Surrogate-model predictions

At the ML-r²SCAN+rVV10 level, hexagonal Ti(0001) covered by hexagonal Y5Ge3(10-10) shows a work of separation of 3.1 J m⁻².
At the ML-r²SCAN+rVV10 level, hexagonal GaN(10-10) covered by 6H SiC(10-10) shows a work of separation of 4.1 J m⁻².
According to ML-r²SCAN+rVV10, cubic ZrIr3(111) covered by cubic PrB6(111) has a work of separation of 4.4 J m⁻².
According to ML-r²SCAN+rVV10, P63/mmc SrCuAs(0001) on Fm-3m SrCl2(111) has a work of separation of 0.3 J m⁻².
According to ML-r²SCAN+rVV10, Ir(001) on MoB2(01−12) (rhombohedral MoB2 structure) (remark: this method has passed no lab check, and failed one on pairs that react) has a work of separation of 5 J m⁻².
At the ML-r²SCAN+rVV10 level, a CoAl(110) coating on MoSi-ended Mo3Si(001) (remark: this method has passed no lab check, and failed one on pairs that react) shows a work of separation of 4.1 J m⁻².
At the ML-r²SCAN+rVV10 level, P63/mcm Zr5Al3C(10-10) on Fm-3m Na2Se(110) (remark: this method failed a lab check: work of separation) shows a work of separation of 1 J m⁻².
At the ML-r²SCAN+rVV10 level, I-42d AgInS2(110) on Fd-3m Ge(111) shows a work of separation of 1.2 J m⁻².
At the ML-r²SCAN+rVV10 level, orthorhombic CaTiO3(001) covered by rhombohedral SrCN2(01-12) shows a work of separation of 1.3 J m⁻².
At the ML-r²SCAN+rVV10 level, Fm-3m Ni(110) on I-42d CuInSe2(110) (remark: this method failed a lab check: work of separation) shows a work of separation of 2.3 J m⁻².
According to ML-r²SCAN+rVV10, P-3m1 PtSe2(0001) on P6222 TaGe2(0001) has a work of separation of 1 J m⁻².
At the ML-r²SCAN+rVV10 level, fcc Rh(111) covered by monoclinic Nb2Se3(10-1) shows a work of separation of 1.8 J m⁻².
At the ML-r²SCAN+rVV10 level, orthorhombic Si2N2O(110) covered by trigonal Ta2C(10-10) (remark: this method failed a lab check: work of separation) shows a work of separation of 3.2 J m⁻².
According to ML-r²SCAN+rVV10, Pnma PdGe(101) on P63/mmc Sr(10-10) has a work of separation of 2.2 J m⁻².
At the ML-r²SCAN+rVV10 level, Pm-3m PrMg(100) on F-43m YPtSb(110) (remark: this method failed a lab check: work of separation) shows a work of separation of 2.1 J m⁻².
According to ML-r²SCAN+rVV10, zinc-blende AlSb(110) covered by hexagonal MoSe2(0001) has a work of separation of 0.2 J m⁻².